* orthorhombic Ca<sub>5</sub>Y<sub>4</sub>MnSnPd<sub>3</sub> (Immm): ML-r²SCAN stiffness matrix element C<sub>12</sub> 32 GPa
* SrMn2O3 (Cmcm): ML-r2SCAN+rVV10 shifted to the HSE06 gap n(0) 2.01
* rhombohedral Y<sub>8</sub>C<sub>3</sub>OS<sub>4</sub> (R-3m): ML-r²SCAN Fermi-surface rms average of v<sub>F</sub> 6.96 ×10⁵ m/s
* tetragonal Ag<sub>2</sub>CdGeS<sub>4</sub> (I-4), substitutional Ga impurity at the Ge site (Ga<sub>Ge</sub>), in the growth regime where the defect forms most readily: ML-r2SCAN with HSE06 band edges (remark: further charges may be stable) E<sub>form</sub> at the VBM (q = +1) 1.35 eV